Estimates for ideal, clean interfaces

1. film of PtO2(010) on PrScO3(100): ML-predicted r2SCAN+rVV10 work of separation per unit area 2.79 J/m2
2. film of K2Se(111) on PtS2(0001): ML-predicted r2SCAN+rVV10 work of separation per unit area 0.3 J/m2
3. film of ZrMo2(111) on TiIr3(111): ML-predicted r2SCAN+rVV10 work of separation per unit area 5.87 J/m2
4. film of Ir2Si(100) on PtIn2(111): ML-predicted r2SCAN+rVV10 work of separation per unit area 2.86 J/m2
5. film of CaZn2P2(0001) on HgF2(111): ML-predicted r2SCAN+rVV10 work of separation per unit area 1.36 J/m2
6. Pnma TiSi(001) on Pm-3m Ni3Si(110): ML-predicted r2SCAN+rVV10 work of separation per unit area 4.01 J/m2
7. film of VRh3(110) on Gd2BiO2(001): ML-predicted r2SCAN+rVV10 work of separation per unit area 3.23 J/m2
8. film of SiC2N4(100) on Ba2ZnAs2(010): ML-predicted r2SCAN+rVV10 work of separation per unit area 0.83 J/m2